Q: What does ML-r²SCAN+SOC give for Na₂Zn₂Te₂S (P2₁)?
A: The electronic band gap at the r2SCAN+SOC level is 2.24 eV.